Compound	Space group	System	Theory	Remark	Result
La2MgO6Sn	#148	F-on-O substitution (FO)	ML-DD-RSH-CAM	further charges may be stable	transition level above valence band (+1/0) 5.92 eV
Be3O4Zn	#139	-	ML-DFT-r2SCAN	-	static permittivity 13.0
BaF6Mn(321) surface	#220	from the bulk band edges	ML-r2SCAN+U	-	ionization energy 9.43 eV
Sc5HgTl3	P63/mcm	-	ML-DFT-r2SCAN	-	shear modulus 43.9 GPa
GeNaO6Te	#12	-	ML-DFT-r2SCAN	-	hole mass 5.6 m_e
BeO	#186	H interstitial (H_i), in the growth that favours it most	ML-r2SCAN with HSE06 band edges	further charges may be stable	formation energy with Fermi level in mid gap 3.75 eV
Ge6Sb17Zr12	#5	-	ML-DFT-r2SCAN	-	phonon-limited resistivity at 300 K 43.4 μΩ cm
CoCrNbNiO6	#148	at 300 K	ML-DFT-r2SCAN	-	isotopically pure lattice thermal conductivity 8.8 W/(m K)